Estimates, from a fitted model

Columns: ML-estimated energy gap [eV]; ML-estimated ΔH_f [eV/atom]; ML-estimated compression modulus [GPa]; ML-estimated hardness H [GPa]; ML-estimated Debye temperature [kelvins]
CdInGaTe$_{4}$: 1.50, -0.45, 29.9, 1.79, 176
Zn$_{2}$SiSe$_{4}$: 2.96, -0.76, 48.6, 3.11, 256
YAgSnSe$_{4}$: 1.15, -0.98, 49.4, 2.09, 190
RbZn2BF2O3: 6.07, -2.46, 34.0, 4.20, 287
NaZr$_{2}$SbS$_{6}$: 1.72, -1.35, 36.2, 2.06, 258
TaIn$_{0.81}$Ni$_{0.19}$O$_{4}$: 4.22, -2.60, 203, 8.8, 440
Cd$_{6}$Co$_{25}$S$_{27}$: 0.71, -0.50, 88, 3.74, 328
Sm$_{0.25}$Eu$_{0.75}$InO$_{3}$: 3.18, -2.78, 165, 9.9, 413